GdYV2O8 (I-4m2); ML-DFT (r2SCAN); hole mass: 4 m_e
LaCu₃O₆ (Cccm); ML-DFT (r2SCAN); hole mass: 4 m_e
K2Li2ZrO4 (C2/m); ML-DFT (r2SCAN); hole mass: 3.2 m_e
KTaSe₃ (Pnma); ML-HSE06 with spin-orbit coupling where it matters, averaged at 300 K, over all directions; mean hole mass in HSE06: 0.7 mₑ
Cs₃AsO₃Te (P2₁/m); ML-r2SCAN+rVV10; hole mass: 6 m_e
KTlReF6 (P-31c); ML-DFT (r2SCAN); hole mass: 23 m_e
RbNdS4 (P4/nbm); ML-r2SCAN+rVV10; hole mass: 0.6 m_e
Y₃CrO₆ (R-3m); ML-r2SCAN+U; hole mass: 7 m_e
RbNiCr2O8 (P-3); ML-r2SCAN+U; hole mass: 5 m_e
C₁₀H₇N₃In₂ (P2₁/m); ML-r2SCAN+rVV10; hole mass: 2.4 m_e
NaLa₃CS₇ (P6₃); ML-DFT (r2SCAN); hole mass: 1.9 m_e
Ba₂GaRuO₆ (P-1); ML-DFT (r2SCAN); hole mass: 4 m_e
Nb₂WO₆ (P2/c); ML-r2SCAN+U; hole mass: 2.4 m_e
C₁₅H₁₄InNOS (P-1); ML-r2SCAN+rVV10; hole mass: 8 m_e
C8H7NS (P21); ML-DFT (r2SCAN); hole mass: 7 m_e
RuPoBr6 (P1); ML-r2SCAN+rVV10; hole mass: 6 m_e